Rough figures, taken from calculations and perturbed at random

- monoclinic hafnium(IV) oxide, (Mg$_{Hf}$ + Ta$_{Hf}$) complex: approximate HSE06 E$_{bind}$ for Mg$_{Hf}$′′ + Ta$_{Hf}^{×}$ -> (Mg$_{Hf}$–Ta$_{Hf}$)′′ (positive = bound) 0.26 eV
- 4H-carborundum, (Al$_{Si}$ + N$_{C}$) complex: approximate HSE06 E$_{bind}$ for neutral defects (positive = bound) 3.93 eV
- wurtzite gallium mononitride, (Al$_{Ga}$ + P$_{N}$) complex: approximate HSE06 E(+/0) - E$_{VBM}$ 0.1 eV
- indium gallium zinc oxide [#10], (N$_{O}$ + Si$_{Ga}$) complex, ordered alloy: approximate HSE06 E(+/0) - E$_{VBM}$ 1.82 eV
- α-Al2O3 [R-3c], vacancy of O next to a vacancy of O: approximate HSE06 E$_{bind}$ for V$_{O}^{•}$ + V$_{O}^{•}$ -> (V$_{O}$–V$_{O}$)$^{••}$ (positive = bound) 0.65 eV
- GeO2 [P3121], C migration by the interstitial mechanism, α-quartz, charge +4: approximate r²SCAN (remark: r2SCAN's barrier changed by +0.40 eV from the smaller supercell to the larger, so it may not be converged in the cell's size; In r2SCAN a form with the displaced host atom further from the guest, or the host further rearranged, lies up to 0.3 eV below the lowest compact form) migration barrier in all three dimensions 1.71 eV
- c-elemental silicon, (Sn$_{Si}$ + C$_{i}$) complex: approximate HSE06 E$_{bind}$ for neutral defects (positive = bound) 0.32 eV
- orthorhombic yttrium(III) fluoride, diffusion of interstitial B, q = +3: approximate HSE06 ΔE$_{m}$ ([0 1 0] direction) 0.93 eV
- β-gallium sesquioxide [#12], (Be$_{Ga}$ + S$_{O}$) complex: approximate HSE06 E$_{bind}$ for Be$_{Ga}$′ + S$_{O}^{×}$ -> (Be$_{Ga}$–S$_{O}$)′ (positive = bound) 0.55 eV
- rock-salt magnesium monoxide, (B$_{Mg}$ + F$_{O}$) complex: approximate HSE06 (remark: B_Mg–F_O can rearrange into a lower defect) E$_{bind}$ for B$_{Mg}$′ + F$_{O}^{•}$ -> (B$_{Mg}$–F$_{O}$)$^{×}$ (positive = bound) 1.7 eV
- hafnium zirconate [#7], point defect Ti$_{Hf}$, ordered alloy: approximate HSE06 (remark: the host may rearrange around Ti_Hf(+2)) E(2+/+) - E$_{VBM}$ 0.39 eV
- monoclinic zirconium(IV) oxide [#14], (Hf$_{Zr}$ + Y$_{Zr}$) complex: approximate HSE06 E(+/0) - E$_{VBM}$ 0.35 eV
- wurtzite aluminium nitride [#186], (Y$_{Al}$ + N$_{i}$) complex: approximate HSE06 E(+/0) - E$_{VBM}$ 1.68 eV
- c-diindium trioxide, (N$_{O}$ + Si$_{In}$) complex: approximate HSE06 (remark: the host may rearrange around N_O–Si_In(+2)) E$_{CBM}$ - E(3+/2+) 0.81 eV
- bixbyite scandium sesquioxide, diffusion of interstitial S, q = -2: approximate r²SCAN (remark: In r2SCAN a form with the displaced host atom further from the guest, or the host further rearranged, lies up to 1.1 eV below the lowest compact form) migration barrier in all three dimensions 1.34 eV
- zinc-blende cadmium(II) telluride [#216], (V$_{Cd}$ + V$_{Cd}$) complex: approximate HSE06 (remark: v_Cd–v_Cd can rearrange into a lower defect) E(2-/3-) - E$_{VBM}$ 1.3 eV
- zinc-blende gallium(III) antimonide, diffusion of interstitial Pt, q = 0: approximate HSE06 migration barrier in all three dimensions 0.56 eV
- cubic aluminium arsenide, (Si$_{Al}$ + Te$_{As}$) complex: approximate HSE06 E(2+/0) - E$_{VBM}$ 0.62 eV